Task: estimate the ML-r²SCAN result for Rh2TiAl (Fm-3m, cubic).
Answer: plasma frequency 3.9 eV

Q: What does ML-r²SCAN give for Ni5Rh4Ga (P4/mmm, tetragonal)?
A: The plasma frequency is 5.2 eV.